Estimated by a model fitted to DFT

wurtzite ZnO in P6₃mc, F replacing O next to a Li interstitial defect by ML-HSE06 → complex binding energy (isolated defects minus complex) for neutral pair from neutral constituents -0.54 eV
zinc blende GaAs, Br replacing As next to C replacing As by ML-predicted HSE06 → complex binding energy (isolated defects minus complex) for (Br_As-C_As)⁺ from Br_As²⁺ + C_As⁻ 0.6 eV
zinc blende InP in F-43m, As replacing In next to a P-on-In antisite defect by estimated HSE06 → complex binding energy (isolated defects minus complex) for neutral pair from neutral constituents 0.57 eV
wurtzite AlN, Mo replacing Al next to Re replacing Al by ML-HSE06 → complex binding energy (isolated defects minus complex) for (Mo_Al-Re_Al)⁺ from Mo_Al⁺ + Re_Al⁰ 0.67 eV
cubic Sc₂O₃ in Ia-3, Be replacing Sc next to a Li interstitial defect by estimated HSE06 → complex binding energy (isolated defects minus complex) for (Be_Sc-Liᵢ)²⁺ from Be_Sc⁺ + Liᵢ⁺ 0.61 eV
wurtzite GaN in P6₃mc, Sc replacing Ga next to a C interstitial defect by ML-estimated HSE06 → complex binding energy (isolated defects minus complex) for (Sc_Ga-Cᵢ)²⁺ from Sc_Ga⁰ + Cᵢ²⁺ 0.34 eV
tungstenite (WS₂) in P6₃/mmc, Al replacing W next to Al replacing W by estimated HSE06 → complex binding energy (isolated defects minus complex) for (Al_W-Al_W)²⁻ from Al_W⁻ + Al_W⁻ -0.31 eV
α-quartz GeO2 in P3121, La on Ge's site next to interstitial N by surrogate HSE06 → complex binding energy (isolated defects minus complex) for (La_Ge-Nᵢ)⁻ from La_Ge⁻ + Nᵢ⁰ 0.75 eV
zinc blende ZnS in F-43m, C replacing S next to Ti replacing Zn by estimated HSE06 → complex binding energy (isolated defects minus complex) for (C_S-Ti_Zn)⁰ from C_S⁻ + Ti_Zn⁺ 2.19 eV
rhombohedral perovskite LaAlO₃, Be replacing Al next to F replacing O by ML-predicted HSE06 → complex binding energy (isolated defects minus complex) for neutral pair from neutral constituents 5.19 eV
InGaZnO₄ in P2/m, Al replacing Zn next to a Cr interstitial defect, alloy with ordered site occupancy by ML-estimated HSE06 → complex binding energy (isolated defects minus complex) for (Al_Zn-Crᵢ)³⁺ from Al_Zn⁺ + Crᵢ²⁺ -0.78 eV
beta-Ga₂O₃ in C2/m, B replacing Ga next to an O self-interstitial by surrogate HSE06 → complex binding energy (isolated defects minus complex) for (B_Ga-Oᵢ)⁰ from B_Ga⁰ + Oᵢ⁰ 0.78 eV
diamond-cubic Ge in Fd-3m, As on Ge's site next to interstitial Mn by ML-HSE06 → complex binding energy (isolated defects minus complex) for neutral pair from neutral constituents 0.3 eV
c-Si, substitutional Cr next to a C interstitial defect by ML-HSE06 → complex binding energy (isolated defects minus complex) for (Cr_Si-Cᵢ)⁺ from Cr_Si⁺ + Cᵢ⁰ 1.15 eV
3C-SiC in F-43m, Br replacing C next to K replacing C by ML-HSE06 → complex binding energy (isolated defects minus complex) for EF at the CBM 1.28 eV
wurtzite BeO in P6₃mc, vacant Be site next to a Cu interstitial defect by ML-HSE06 → complex binding energy (isolated defects minus complex) for (Va_Be-Cuᵢ)⁻ from Va_Be²⁻ + Cuᵢ⁺ 3.16 eV
zircon-type HfSiO₄, Mg replacing Hf next to Nb replacing Hf by surrogate HSE06 → complex binding energy (isolated defects minus complex) for neutral pair from neutral constituents 3.25 eV
monoclinic ZrO2 in P21/c, As on Zr's site next to La on Zr's site by estimated HSE06 → complex binding energy (isolated defects minus complex) for (As_Zr-La_Zr)²⁻ from As_Zr⁻ + La_Zr⁻ 0.16 eV
2H-WSe2 in P63/mmc, In on W's site next to Nb on W's site by ML-estimated HSE06 → complex binding energy (isolated defects minus complex) for (In_W-Nb_W)⁻ from In_W⁰ + Nb_W⁻ 0.01 eV
monoclinic HfO₂ in P2₁/c, F replacing O next to a Co interstitial defect by ML-predicted HSE06 → complex binding energy (isolated defects minus complex) for EF at the CBM 0.86 eV
cubic diamond (C), substitutional Ag next to substitutional Au by surrogate HSE06 → complex binding energy (isolated defects minus complex) for (Ag_C-Au_C)⁻ from Ag_C⁻ + Au_C⁰ 6.19 eV
2H-MoS2 in P63/mmc, Re on Mo's site next to Y on Mo's site by ML-HSE06 → complex binding energy (isolated defects minus complex) for (Re_Mo-Y_Mo)⁻ from Re_Mo⁺ + Y_Mo²⁻ 0.97 eV
cubic In₂O₃, As replacing In next to Ca replacing In by ML-HSE06 → complex binding energy (isolated defects minus complex) for Fermi level at the host's own trapped hole's level 0.48 eV
α-Al₂O₃ in R-3c, Ca replacing Al next to Sr replacing Al by ML-HSE06 → complex binding energy (isolated defects minus complex) for EF at the VBM 0.25 eV